Surrogate-model predictions for materials that may not exist (not first-principles results):

Ag(111) on a RbDyS2(11-20) substrate, coincidence cell 2
functional: ML-r²SCAN+rVV10 with HSE06 band edges
remark: this method failed a lab check; 4f levels left out
hole Schottky barrier: 2.28 eV

TmAu(100) on a Ba3In2O6(001) substrate
functional: ML-r²SCAN+rVV10 with HSE06 band edges
remark: this method failed a lab check; 4f levels left out
hole Schottky barrier: 2.53 eV

Cr3C2(001) on a tetragonal BaTiO3(100) substrate
functional: ML-r²SCAN+rVV10 with HSE06 band edges
remark: this method failed a lab check
hole Schottky barrier: 3.06 eV

TaN(10-10) [P-6m2] on a Sr3P2O8(0001) substrate
functional: ML-r²SCAN+rVV10 with HSE06 band edges
remark: this method failed a lab check
hole Schottky barrier: 1.29 eV

RhTe(10-10) on a BeSiN2(100) substrate
functional: ML-r²SCAN+rVV10 with HSE06 band edges
remark: this method failed a lab check
hole Schottky barrier: 2.64 eV

PdSi(101) on a MgO(100) substrate
functional: ML-r²SCAN+rVV10 with HSE06 band edges
remark: this method failed a lab check
hole Schottky barrier: 3.51 eV

ZrPtGe(101) on a ZnSe(111)B substrate, coincidence cell 2
functional: ML-r²SCAN+rVV10 with HSE06 band edges
remark: this method failed a lab check
hole Schottky barrier: 1.42 eV

AuSn(0001) on a Bi4Si3O12(110) substrate
functional: ML-r²SCAN+rVV10 with HSE06 band edges
remark: this method failed a lab check
hole Schottky barrier: 2.90 eV

P4/mmm TaRu(101) on R-3m Ba2PCl(10-14)
functional: ML-r²SCAN+rVV10 with HSE06 band edges
remark: this method failed a lab check
hole Schottky barrier: 1.51 eV

Nb5N6(0001) on a ScCl3(0001) substrate
functional: ML-r²SCAN+rVV10 with HSE06 band edges
remark: this method failed a lab check
hole Schottky barrier: 4.50 eV

MgAu(100) on a BaTiSi3O9(11-20) substrate
functional: ML-r²SCAN+rVV10 with HSE06 band edges
remark: this method failed a lab check
hole Schottky barrier: 4.21 eV

P63/mmc C(0001) on R-3m RbYS2(10-14)
functional: ML-r²SCAN+rVV10 with HSE06 band edges
remark: this method failed a lab check
hole Schottky barrier: 0.83 eV

Pm-3m LaPb3(100) on Fm-3m KCl(100)
functional: ML-r²SCAN+rVV10 with HSE06 band edges
remark: this method failed a lab check
hole Schottky barrier: 5.38 eV

P-3m1 PtSe2(0001) on R-3m RbNdS2(0001)
functional: ML-r²SCAN+rVV10 with HSE06 band edges
remark: this method failed a lab check; 4f levels left out
hole Schottky barrier: 0.25 eV

TaP(101) on a Sm2O2Se(01-11) substrate
functional: ML-r²SCAN+rVV10 with HSE06 band edges
remark: this method failed a lab check; 4f levels left out
hole Schottky barrier: 1.96 eV

CoSi(100) on a cubic GeTe(111) substrate
functional: ML-r²SCAN+rVV10 with HSE06 band edges
remark: this method failed a lab check
hole Schottky barrier: -0.07 eV

Ni(100) on a ZnO(11-20) substrate
functional: ML-r²SCAN+rVV10 with HSE06 band edges
remark: this method failed a lab check
hole Schottky barrier: 2.34 eV

P63/mmc Ti(10-10) on Fm-3m NaBr(100)
functional: ML-r²SCAN+rVV10 with HSE06 band edges
remark: this method failed a lab check
hole Schottky barrier: 4.56 eV

Fm-3m NiSi2(110) on Pmc21 AlInN2(100) [wurtzite (11-20)], fit 3
functional: ML-r²SCAN+rVV10 with HSE06 band edges
remark: this method failed a lab check
hole Schottky barrier: 2.22 eV

Hf3Ge(110) on a trigonal La2O3(0001) substrate
functional: ML-r²SCAN+rVV10 with HSE06 band edges
remark: this method failed a lab check
hole Schottky barrier: 4.16 eV

MoB2(10-11) on a tetragonal HfO2(101) substrate
functional: ML-r²SCAN+rVV10 with HSE06 band edges
remark: this method failed a lab check
hole Schottky barrier: 3.96 eV

P4/mbm Mo3B2(201) on P-3m1 Cs2PtC2(10-10)
functional: ML-r²SCAN+rVV10 with HSE06 band edges
remark: this method failed a lab check
hole Schottky barrier: 0.26 eV

Pm-3m TiRe(100) on P63/mmc YSF(10-10)
functional: ML-r²SCAN+rVV10 with HSE06 band edges
remark: this method failed a lab check
hole Schottky barrier: 2.91 eV

hexagonal NbN(10-10) on a Cu2HgSiS4(110) substrate
functional: ML-r²SCAN+rVV10 with HSE06 band edges
remark: this method failed a lab check
hole Schottky barrier: 0.53 eV